Estimates for ideal, clean interfaces

We ran ML-predicted r²SCAN+rVV10 on beryllium selenide (110) (F-43m) with a Co2Al9 (001) (P21/c) overlayer (remark: this method failed a lab check: work of separation) and found that its work of separation is 0.8 J/m².
When HZO (001) (P21) [ferroelectric hafnia (100)] with a barium hexafluorotitanate (01-12) (R-3m) overlayer is calculated with ML-predicted r²SCAN+rVV10, the work of separation is 1.2 J/m².
We ran ML-predicted r²SCAN+rVV10 on magnesium tungstate (010) (P2/c) with a SrMg2Bi2 (10-11) (P-3m1) overlayer and found that its work of separation is 0.5 J/m².
We ran ML-predicted r²SCAN+rVV10 on yttrium disilicide (10-10) (P6/mmm) with a molybdenum disilicide (001) (I4/mmm) overlayer and found that its work of separation is 2.2 J/m².
When P-6m2 WC(11-20) on F-43m CuBr(110) is calculated with ML-predicted r²SCAN+rVV10 (remark: this method failed a lab check: work of separation), the work of separation is 1.7 J/m².
When titanium disilicide (111) (Fddd) with a pentavanadium trisilicide (100) (I4/mcm) overlayer is calculated with ML-predicted r²SCAN+rVV10, the work of separation is 4.3 J/m².
When Fm-3m K2S(110) on Fm-3m AgBr(100) is calculated with ML-predicted r²SCAN+rVV10, the work of separation is 0.8 J/m².
We ran ML-predicted r²SCAN+rVV10 on TiRe (100) (Pm-3m) with a platinum diselenide (0001) (P-3m1) overlayer and found that its work of separation is 2.8 J/m².
When lead selenide (111) (Fm-3m) with a Nb3Te (111) (Pm-3n) overlayer is calculated with ML-predicted r²SCAN+rVV10 (remark: this method failed a lab check: work of separation), the work of separation is 2.2 J/m².
When zinc aluminate (110) (Fd-3m) with a barium titanate (010) (Amm2) overlayer is calculated with ML-predicted r²SCAN+rVV10, the work of separation is 2.8 J/m².
When Co2FeAl (111) (Fm-3m) with an Ir3Si (101) (I4/mcm) overlayer is calculated with ML-predicted r²SCAN+rVV10, the work of separation is 4.2 J/m².
When SrIn2P2 (0001) (P63/mmc) with a copper (100) (Fm-3m) overlayer is calculated with ML-predicted r²SCAN+rVV10 (remark: this method failed a lab check: work of separation), the work of separation is 2.2 J/m².